Surrogate-model predictions

Formula & Theory & Remark & Work of separation [J/m²] \\
\hline
hexagonal Ti(10-10)/trigonal SrMg2Sb2(10-11) junction & ML-r2SCAN+rVV10 & this method failed a lab check: work of separation & 1.6 \\
cubic ZrRh3(110)/tetragonal Nb4O5(100) junction & ML-r2SCAN+rVV10 & - & 4.3 \\
orthorhombic Ag3Sn(100)/cubic CsCl(110) junction & ML-r2SCAN+rVV10 & this method failed a lab check: work of separation & 0.4 \\
Fm-3m Co2MnGa(100) on Pm-3m ZrIr3(100) & ML-r2SCAN+rVV10 & - & 6.6 \\
C11b TaNi2(110)/orthorhombic V3B4(110) junction & ML-r2SCAN+rVV10 & - & 5 \\
Pm-3m BaNbO3(100) on I4/mcm Fe2B(101) & ML-r2SCAN+rVV10 & - & 2.6 \\
hexagonal YSi2(11-20)/tetragonal K2PdCl4(100) junction & ML-r2SCAN+rVV10 & this method failed a lab check: work of separation & 0.4 \\
orthorhombic CaAg(001)/cubic TiIr3(100) junction & ML-r2SCAN+rVV10 & - & 3.2 \\
film of Os(0001) on Zr-terminated SrZrO3(101) & ML-r2SCAN+rVV10 & this method failed a lab check: a work of adhesion's change between two substrates & 1.6 \\
P63/mmc Mg(0001) on Cmcm Hf3AlN(010) & ML-r2SCAN+rVV10 & - & 2.4 \\
TaN(10-10) [P-6m2]/orthorhombic YGe3(010) junction & ML-r2SCAN+rVV10 & - & 2.6 \\
Fm-3m Co2FeAl(111) on P-3m1 SrMg2Sb2(0001) & ML-r2SCAN+rVV10 & this method failed a lab check: work of separation & 2.2 \\
cubic RhSi(100)/tetragonal Zr9S2(001) junction & ML-r2SCAN+rVV10 & - & 4.1 \\
D88 Ti5Si3(0001)/body-centered cubic Mo(100) junction & ML-r2SCAN+rVV10 & - & 4.3 \\
CrSi2-type TaGe2(10-10)/orthorhombic SrGd2O4(001) junction & ML-r2SCAN+rVV10 & this method failed a lab check: work of separation & 1.8 \\
Pnma PdGe(011) on Pnma Co2Si(100) & ML-r2SCAN+rVV10 & - & 3.3 \\
body-centered cubic Ag3PO4(110)/chalcopyrite CuAlTe2(110) junction & ML-r2SCAN+rVV10 & - & 1.2 \\
film of Ta(110) on corundum-structured In2O3(0001) & ML-r2SCAN+rVV10 & this method failed a lab check: a work of adhesion's change between two substrates & 3.6 \\
cubic ScB12(110)/face-centered cubic Pt(111) junction & ML-r2SCAN+rVV10 & - & 4.6 \\
cubic ZrMo2(100)/orthorhombic MgGeN2(010) junction & ML-r2SCAN+rVV10 & this method failed a lab check: work of separation & 3.3 \\
film of Pb(001) on Li2O(110) & ML-r2SCAN+rVV10 & this method failed a lab check: a work of adhesion's change between two substrates & 0.5 \\
I41/amd Sn(101) on P-3m1 Co2AlSi2(11-20) & ML-r2SCAN+rVV10 & - & 1.9 \\
film of Li(110) on PdSi(111) & ML-r2SCAN+rVV10 & this method has passed no lab check, and failed one on pairs that react & 2.3 \\
hexagonal Pr(0001)/D88 Ti5Si3(0001) junction & ML-r2SCAN+rVV10 & - & 2.7 \\